Machine-learning estimates, not calculations

compound, symmetry, case, theory, result
HfSiO4, I41/amd, Ta occupying one Si site adjacent to Ti substituting for Si, ML-predicted HSE06, neutral complex dissociation energy 1.37 eV
α-quartz SiO2, P3221, As occupying one Si site next to the Na-on-Si substitution, surrogate HSE06, neutral binding energy 4.51 eV